ML estimates for real and hypothetical materials

iridium diboride (IrB2) (No. 59) was studied in ML-r²SCAN, where its elastic constant (C11) equals 412 GPa.